Machine-learning estimates, not calculations

ML-estimated r2SCAN+rVV10 gives RbBr(110) on a SiC2N4(110) substrate a work of separation (WoS) of 0.26 J/m^2.